Approximate values from a learned model for known or invented materials

Zr4Al2O11 in P-1, temperature: 300 | ML-r2SCAN+D4 | isotopically pure average lattice thermal conductivity at 300 K (r2SCAN, BTE) 6 W/mK
SiO2/HfO2 (amorphous, dipole layer: Be oxide, cation dose: 3.6×10¹⁴/cm²) | ML-r2SCAN (remark: a learned potential made the glass; this method failed a lab check; the HfO2 is largely crystalline) | ΔVth 0.05 V
Si<sub>0.5</sub>C<sub>0.5</sub>:H glass (22 at.% H, density 2.448 g/cm³) | ML-r2SCAN+rVV10 (remark: a learned potential made the glass) | elastic modulus 207 GPa
Al(001) on top of SrO(110) | ML-r2SCAN+rVV10 with HSE06 band edges | Schottky barrier height for electrons 0.8 eV
Zn3AlPTe3 in R3m | ML-r2SCAN | r2SCAN electronic dielectric constant 8.0
a-Ge0.43Ga0.26Te0.22Sb0.09 | an ML model of a learned potential | mass density 5.1 g/cm3
amorphous silicon zirconium lanthanum oxynitride (Si0.49Zr0.27La0.24O1.04N0.56) | ML-r2SCAN+rVV10 (remark: a learned potential made the glass) | elastic modulus 110 GPa
Li3N in P6_3/mmc | ML-r2SCAN | formation energy -0.5 eV per atom
amorphous SiKTiO<sub>x</sub> (Si:K:Ti = 82:11:7) | ML-r2SCAN with HSE06's shift (remark: a learned potential made the glass; this method failed a lab check) | predicted Tauc gap 4.9 eV
Si0.15625Ge0.84375/Si on Si0.375Ge0.625(001) | ML-HSE06 with spin–orbit coupling (remark: this method failed a lab check) | barrier height for holes going from the first layer to the second layer 0.6 eV
Mo2InNaO8 in P2_1/c | ML-r2SCAN | me* 6 m_e
C6H2Br3PbO2 in P-1 | ML-r2SCAN+rVV10 | hole mass 2.9 m_e